Note: every value here is a machine-learned estimate of the named method's result; none was calculated or measured. Some random noise has been added.

For the vacancy-dopant cluster BiS3V in germanium, the vacancy-dopant cluster binding energy (amount by which the neutral cluster lies below all its isolated neutral parts) at the estimated HSE06 level of theory is about 8.5 eV.
For the Ag(111)-on-YF3(001) (β-YF3 structure) interface carrying an amount of S equivalent to 0.25 ML (remark: this method failed a lab check: a work of adhesion's change between two substrates), the estimated r2SCAN+rVV10 interfacial work of separation (both surfaces relaxed, impurity retained by the one that binds it more strongly) is about 0.6 J/m².
With the estimated r2SCAN functional, the interfacial dopant segregation energy for an extra H atom between lattice sites at the interface of amorphous Ga2O3 on Ge(001) (remark: an idealized interface; a learned potential made the glass) works out to about -2.7 eV.
Property: neutral-pair binding energy; system: SiGe containing one Fe atom in place of a host Si atom and a vacant Ge site as nearest neighbours; estimated HSE06 value: 1.6 eV.
The pairwise binding energy that estimated HSE06 assigns to the nearest-neighbour pair of an extra Na atom between lattice sites and a single Sc atom replacing Be in BeO (P63mc) (remark: all defects neutral) is 0.5 eV.
Here the defect-pair binding energy (all species neutral, positive for attraction) for H substituting for O next to the P-on-O substitution in rhombohedral LaAlO3 is given by estimated HSE06 as 0.8 eV.
At the estimated HSE06 level, the full dissociation energy (cost of separating the cluster into a vacancy and individual dopants, all neutral) for the NGa2V cluster in Ge is about 2.6 eV.
For Sb(0001) in contact with ζ-Fe2N-type W2C(111) across an interface containing B at a dose of 1.0e15 cm^-2 (remark: not checked against measurements), the relaxed adhesion energy (work per area to split the interface, minimized over which surface keeps the impurity) at the estimated r2SCAN level of theory is 0.9 J/m².
For the pair dissociation energy (energy needed to split the neutral pair into isolated neutral defects) of the 1NN complex of As substituting for O with Se occupying one O site in SiO2 (P3221), estimated HSE06 yields 0.23 eV.
As for interstitial Na at the buried interface of Sc (hcp)-covered SiGe(001) (remark: an idealized interface), the bulk-to-interface transfer energy (dopant energy at the best interface site minus that in the semiconductor) with estimated r2SCAN comes out at -1.6 eV.
Estimated r2SCAN | CuZn(110) on N-ended TaN(0001) (tungsten carbide structure) with 14.1 atoms/nm² of Al trapped beneath the film (remark: not checked against measurements) | impurity-modified work of separation | 2.23 J/m²
Based on estimated HSE06, the pair binding energy (energy of the isolated neutral defects minus that of the neutral pair) for the O monovacancy as a nearest neighbour of As occupying one Ti site in TiO2 (I41/amd) is estimated at about 0.7 eV.
Modelling the nearest-neighbour configuration of the Zr-on-Ge substitution and interstitial Pd in SiGe (F-43m) with estimated HSE06, one finds that the pair binding energy (neutral charge states, negative if unbound) is 2.00 eV.
Estimated HSE06 predicts the neutral complex binding energy for Hf at an interstitial site and the Hf interstitial side by side in germanium to be 1.7 eV.
The estimated r2SCAN+rVV10 prediction for the relaxed work of adhesion of the interface between Rh(111) and Ti-ended Ti3SiC2(0001) (312 MAX structure) containing 3.5e14 C atoms per square centimetre (remark: this method has passed no lab check, and failed one on pairs that react) is 5.8 J/m2.
